Estimates for ideal, clean interfaces

formula & method & remark & work of separation W$_{sep}$ [J/m2] \\
\hline
orthorhombic Ag$_{3}$PS$_{4}$(100)/hexagonal CdS(10$\bar{1}$0) & ML-predicted r²SCAN+rVV10 & - & 0.71 \\
Pnma ZrPtGe(001) on P63/mmc PtSb(10-11) & ML-predicted r²SCAN+rVV10 & - & 2.88 \\
P6/mmm YSi2(10-10) on R-3 MnTiO3(01-12) & ML-predicted r²SCAN+rVV10 & this method failed a lab check: work of separation & 1.13 \\
orthorhombic Y$_{3}$Ge$_{4}$(001)/orthorhombic ZrTe$_{5}$(021) & ML-predicted r²SCAN+rVV10 & - & 1.39 \\
tetragonal BPO$_{4}$(100)/hexagonal CdS(10$\bar{1}$0) & ML-predicted r²SCAN+rVV10 & - & 0.47 \\
tetragonal TiGa$_{3}$(101)/γ′-Cu$_{3}$Al(100) & ML-predicted r²SCAN+rVV10 & - & 2.71 \\
tetragonal FePt(100)/orthorhombic BaPd(111) & ML-predicted r²SCAN+rVV10 & - & 2.37 \\
X$_{1}$-La$_{2}$SiO$_{5}$(100)/cubic BeSe(100) & ML-predicted r²SCAN+rVV10 & - & 1.67 \\
hexagonal Pt$_{2}$Ge(10$\bar{1}$1)/bcc Ta(110) & ML-predicted r²SCAN+rVV10 & - & 4.88 \\
bcc Cr(110)/cubic CoSi$_{2}$(111) & ML-predicted r²SCAN+rVV10 & - & 3.92 \\
C15 ZrW$_{2}$(111)/cubic TiIr$_{3}$(111) & ML-predicted r²SCAN+rVV10 & - & 5.99 \\
bcc W(110)/β-CdUO$_{4}$(010) & ML-predicted r²SCAN+rVV10 & this method failed a lab check: work of separation & 2.1 \\
R-3m NaYS2(0001) on C2/m Y2Si2O7(110) & ML-predicted r²SCAN+rVV10 & - & 0.66 \\
rhombohedral RbHoSe$_{2}$(0001)/monoclinic Bi$_{2}$O$_{3}$(010) & ML-predicted r²SCAN+rVV10 & - & 0.37 \\
orthorhombic SrCaGe(001)/tetragonal AgGaS$_{2}$(110) & ML-predicted r²SCAN+rVV10 & - & 1.2 \\
Ca(111)/N-ended Ta$_{2}$N(0001) interface & ML-predicted r²SCAN+rVV10 & this method has passed no lab check, and failed one on pairs that react & 2.62 \\
SiC(100) (F$\bar{4}$3m)/cubic CsF(100) & ML-predicted r²SCAN+rVV10 & - & 0.53 \\
hexagonal WC(10$\bar{1}$1)/cubic HoTe(100) & ML-predicted r²SCAN+rVV10 & - & 2.17 \\
tetragonal Cu$_{2}$CdSiTe$_{4}$(110)/chalcopyrite CuAlTe$_{2}$(110) & ML-predicted r²SCAN+rVV10 & - & 0.76 \\
Pm-3m HoTl(100) on P63/mmc Hf2S(10-10) & ML-predicted r²SCAN+rVV10 & - & 2.2 \\
cubic AuZn(111)/monoclinic Cu$_{2}$GeS$_{3}$(010) & ML-predicted r²SCAN+rVV10 & this method failed a lab check: work of separation & 1.32 \\
tetragonal ZnF$_{2}$(110)/PbFCl-type NdOCl(001) & ML-predicted r²SCAN+rVV10 & - & 0.68 \\
Fm-3m TiC(100) on Pm-3m LaPd3(111) & ML-predicted r²SCAN+rVV10 & - & 1.89 \\
tetragonal PdHg(101)/tetragonal CuAl$_{2}$(101) & ML-predicted r²SCAN+rVV10 & - & 2.56 \\
F-43m AlP(110) on Fm-3m RbF(100) & ML-predicted r²SCAN+rVV10 & - & 0.27 \\
Cu(001)/Sr-ended SrZrO$_{3}$(101) interface & ML-predicted r²SCAN+rVV10 & this method failed a lab check: a work of adhesion's change between two substrates & 0.98 \\
delafossite PtCoO$_{2}$(0001)/orthorhombic Hf$_{3}$AlN(001) & ML-predicted r²SCAN+rVV10 & - & 6.28 \\
bcc Cs(111)/rhombohedral KLuS$_{2}$(10$\bar{1}$4) & ML-predicted r²SCAN+rVV10 & this method failed a lab check: work of separation & 0.25 \\
cubic YIr$_{2}$(111)/cubic ScSe(100) & ML-predicted r²SCAN+rVV10 & - & 2.33 \\
bcc Cr(100)/hexagonal NbB$_{2}$(10$\bar{1}$1) & ML-predicted r²SCAN+rVV10 & - & 3.55 \\
R-3m Y2C(10-14) on P4/mbm RbAlF4(001) & ML-predicted r²SCAN+rVV10 & this method failed a lab check: work of separation & 0.18 \\
hexagonal NbN(10$\bar{1}$1)/fcc Au(111) & ML-predicted r²SCAN+rVV10 & - & 3.32 \\